Rough figures, taken from calculations and perturbed at random

N at a site normally held by O next to Sn substituting for Hf in monoclinic HfO2 (P21/c) was studied in approximate HSE06, where its binding energy (attraction positive) for N_O(+1) + Sn_Hf(0) → N_O–Sn_Hf(+1) equals 0.75 eV.

Within approximate HSE06, substitutional Ca on the Al site as a nearest neighbour of Cl on the O sublattice in sapphire (Al2O3) is found to have a binding energy (positive if they attract) (Ca_Al(+1) + Cl_O(+1) → Ca_Al–Cl_O(+2)) of 0.44 eV.

Within approximate HSE06, La on Hf's site next to W on Hf's site in Hf0.5Zr0.5O2 in hafnia's polar orthorhombic form, with Hf and Zr in alternate (001) planes (remark: some electrons of La_Hf–W_Hf(-5) may be the host's own; La_Hf–W_Hf(-5) may not be converged; some electrons of W_Hf(-4) may be the host's own) is found to have a binding energy for La_Hf(-1) + W_Hf(-4) → La_Hf–W_Hf(-5) of -0.05 eV.